Properties predicted by machine learning (not calculations).

With ML-r2SCAN meta-GGA, we obtain for Sr2MgBi6Te8Se4 [No. 166] a bulk modulus of 27.2 GPa.
With ML-r2SCAN with hybrid band edges, we obtain for the interface between a-La0.9Ho0.1Te1.5 and 4H-SiC (remark: a learned potential made the glass; this method failed a lab check; 4f levels left out) an Ec(La0.9Ho0.1Te1.5) - Ec(4H-SiC) of 0.11 eV.
Calculations on a (100) slab of strontium yttrium technetium oxide (Sr2YTcO6) [No. 14] (from the bulk band edges) with ML-r2SCAN meta-GGA yield an ionization potential (IP) of 4.03 eV.
With ML-r2SCAN meta-GGA, we obtain for a stack with a mixed oxide of scandium (75%) and tellurium (25%) between amorphous SiO2 and amorphous HfO2 (remark: a learned potential made the glass; this method failed a lab check; the HfO2 is largely crystalline) a threshold voltage shift of -0.282 V.
Calculations on vanadium ruthenium germanide (V3Ru4Ge) [No. 194] with ML-r2SCAN meta-GGA yield a shear modulus of 109 GPa.
Calculations on NaNdSb2O7 [No. 74] with ML-HSE06 hybrid DFT (remark: 4f levels left out) yield a predicted band gap Eg of 3.40 eV.
With ML-r2SCAN meta-GGA, we obtain for Co and La on each other's sites in intermetallic La2CoIn8 [No. 123] (charge: 0) a ΔE for site exchange of a nearby atom pair of 2.78 eV.
Calculations on barium vacancy hopping in BaHfGe3S9 [No. 188] (ion charge: 2, path: the easiest) with ML-HSE06 on a learned potential's paths yield a diffusion barrier of 1.16 eV.
Calculations on a (100) slab of bismuth lithium sulfide (Bi5Li4S10) [No. 198] with ML-r2SCAN+rVV10 yield an E_surf of 0.42 J m⁻².
With ML-r2SCAN+rVV10, we obtain for Te(10-10) covered by Pt2Si(101) (remark: this method failed a lab check) an ideal work of separation of 1.23 J m⁻².
With ML-r2SCAN meta-GGA, we obtain for intermetallic Pr3Ag4Sn4 [No. 71] a formation energy of -0.60 eV/atom.
With ML-r2SCAN meta-GGA, we obtain for copper silver sulfide (CuAg3S2) [No. 1] (300 K) a lattice thermal conductivity without isotope scattering of 0.47 W/m-K.